Estimated by a model fitted to DFT

tetragonal iron platinum (101)/tetragonal Na2HgO2(110) by ML-r2SCAN+rVV10 (remark: this method failed a lab check: work of separation) → work of separation (WoS) 1.51 J/m²
tetragonal iridium oxide (110)/hexagonal magnesium(0001) by ML-r2SCAN+rVV10 → work of separation (WoS) 3.53 J/m²
Pnma PtGe(101) on P63/mmc Ti(10-11) by ML-r2SCAN+rVV10 → work of separation (WoS) 4.17 J/m²
cubic ScPt3(111)/cubic SrHg(110) by ML-r2SCAN+rVV10 → work of separation (WoS) 2.4 J/m²
monoclinic molybdenum ditelluride (001)/cubic lithium bromide (110) by ML-r2SCAN+rVV10 (remark: this method failed a lab check: work of separation) → work of separation (WoS) 0.19 J/m²
tetragonal titanium trialuminide (001)/hexagonal Ta3AlC2(0001) by ML-r2SCAN+rVV10 → work of separation (WoS) 4.79 J/m²
I-42d AgAlS2(110) on I-42d MgSiAs2(110) by ML-r2SCAN+rVV10 → work of separation (WoS) 1.34 J/m²
Pbcn W2C(101) on Fm-3m SrF2(110) by ML-r2SCAN+rVV10 (remark: this method failed a lab check: work of separation) → work of separation (WoS) 1.25 J/m²
hexagonal yttrium disilicide (10-11)/monoclinic lanthanum niobate (010) by ML-r2SCAN+rVV10 (remark: this method failed a lab check: work of separation) → work of separation (WoS) 0.9 J/m²
hexagonal thulium(0001)/cubic beryllium sulfide (111)B by ML-r2SCAN+rVV10 (remark: this method failed a lab check: work of separation) → work of separation (WoS) 2.09 J/m²
Pnma SrCO3(100) on R-3 MgTiO3(0001) by ML-r2SCAN+rVV10 → work of separation (WoS) 1.15 J/m²
P21/m NbSe3(10-1) on Pnma PtSi(100) by ML-r2SCAN+rVV10 → work of separation (WoS) 0.69 J/m²